Estimated by a model fitted to DFT

Calculations on a rhombohedral LiPb(11-20)/trigonal AlPO4(0001) stack with ML-r2SCAN+rVV10 (remark: this method failed a lab check: work of separation) yield a work of separation of 1.24 J/m².
Calculations on a cubic Ir(100)/tetragonal InGaSb2(001) [zincblende (100)] stack with ML-r2SCAN+rVV10 (remark: this method failed a lab check: work of separation) yield a work of separation of 3.5 J/m².
With ML-r2SCAN+rVV10, we obtain for a trigonal TiSe2(0001)/cubic Ti2C(111) stack a work of separation of 3.18 J/m².
Calculations on Fm-3m Pb(100) on F-43m CdS(110) with ML-r2SCAN+rVV10 (remark: this method failed a lab check: work of separation) yield a work of separation of 0.49 J/m².